According to ML-DFT (r2SCAN), In2ZnS4 [No. 121] (absolute temperature 300 K) has a tunnelling percent of conductivity of 0.6.
At the ML-r2SCAN+U level, MoNO4 [No. 63] (absolute temperature 300 K) shows a tunnelling percent of conductivity of 3.2.
At the ML-DFT (r2SCAN) level, YAl(BO3)2 [C2] (at 300 K) shows a tunnelling percent of conductivity of 5.9.
At the ML-r2SCAN+rVV10 level, BiSH [Pnma] (at 300 K) shows a tunnelling percent of conductivity of 11.4.
At the ML-DFT (r2SCAN) level, Bi2UMgO7 [No. 57] (absolute temperature 300 K) shows a tunnelling percent of conductivity of 21.7.
According to ML-r2SCAN+U, TiCu2O4 [No. 227] (absolute temperature 300 K) has a tunnelling percent of conductivity of 5.6.
According to ML-r2SCAN+rVV10, Bi2Mg2YCsSe7 [No. 206] (absolute temperature 300 K) has a tunnelling percent of conductivity of 22.5.
At the ML-DFT (r2SCAN) level, SrGe6N8 [Imm2] (at 300 K) shows a tunnelling percent of conductivity of 7.7.
At the ML-DFT (r2SCAN) level, Ge2In2O7 [Fd-3m] (at 300 K) shows a tunnelling percent of conductivity of 29.4.
At the ML-DFT (r2SCAN) level, W2CuNdO8 [No. 13] (absolute temperature 300 K) shows a tunnelling percent of conductivity of 30.0.
According to ML-DFT (r2SCAN), Sr23CdSi8O40 [P4] (at 300 K) has a tunnelling percent of conductivity of 52.1.
According to ML-DFT (r2SCAN), W2HfO8 [No. 15] (absolute temperature 300 K) has a tunnelling percent of conductivity of 10.5.
At the ML-DFT (r2SCAN) level, Sn2Mg2SbP3 [No. 5] (absolute temperature 300 K) shows a tunnelling percent of conductivity of 0.5.
At the ML-DFT (r2SCAN) level, SnMnLi2Se4 [No. 82] (absolute temperature 300 K) shows a tunnelling percent of conductivity of 1.5.
According to ML-DFT (r2SCAN), Hf2Pd2AsBi [No. 122] (absolute temperature 300 K) has a tunnelling percent of conductivity of 2.4.
According to ML-DFT (r2SCAN), Rb2S3 [No. 36] (absolute temperature 300 K) has a tunnelling percent of conductivity of 13.7.
At the ML-DFT (r2SCAN) level, IrPdCaO6 [No. 163] (absolute temperature 300 K) shows a tunnelling percent of conductivity of 2.1.
According to ML-DFT (r2SCAN), Fe4CeP12 [No. 204] (absolute temperature 300 K) has a tunnelling percent of conductivity of 2.2.
According to ML-DFT (r2SCAN), BiNi2YBaS6 [No. 63] (absolute temperature 300 K) has a tunnelling percent of conductivity of 16.9.
According to ML-DFT (r2SCAN), V4Ba7O17 [No. 166] (absolute temperature 300 K) has a tunnelling percent of conductivity of 48.8.
According to ML-r2SCAN+rVV10, AgGaZn3Te4Se [No. 40] (absolute temperature 300 K) has a tunnelling percent of conductivity of 4.0.
According to ML-r2SCAN+U, MoGa2NiO6 [No. 15] (absolute temperature 300 K) has a tunnelling percent of conductivity of 3.0.
According to ML-DFT (r2SCAN), AuBe2AsS4 [No. 82] (absolute temperature 300 K) has a tunnelling percent of conductivity of 5.7.
At the ML-DFT (r2SCAN) level, Ti2CaBaGe2O10 [No. 4] (absolute temperature 300 K) shows a tunnelling percent of conductivity of 19.2.
At the ML-r2SCAN+rVV10 level, Ga2CaSe4 [No. 2] (absolute temperature 300 K) shows a tunnelling percent of conductivity of 10.5.
According to ML-r2SCAN+rVV10, YCs2Se3 [No. 12] (absolute temperature 300 K) has a tunnelling percent of conductivity of 10.8.
At the ML-r2SCAN+rVV10 level, Ag2Ac2CaSrSe6 [No. 44] (absolute temperature 300 K) shows a tunnelling percent of conductivity of 19.5.
At the ML-r2SCAN+rVV10 level, H12C13SeNO5 [No. 2] (absolute temperature 300 K) shows a tunnelling percent of conductivity of 22.6.
At the ML-r2SCAN+U level, NiMg3Sr8O12 [No. 156] (absolute temperature 300 K) shows a tunnelling percent of conductivity of 21.1.
At the ML-DFT (r2SCAN) level, Cu2Ta3NdSb6O22 [No. 166] (absolute temperature 300 K) shows a tunnelling percent of conductivity of 42.9.
According to ML-r2SCAN+rVV10, CaAu2SiSe4 [I222] (at 300 K) has a tunnelling percent of conductivity of 14.6.
According to ML-r2SCAN+rVV10, BiCa2SrN [No. 123] (absolute temperature 300 K) has a tunnelling percent of conductivity of 3.3.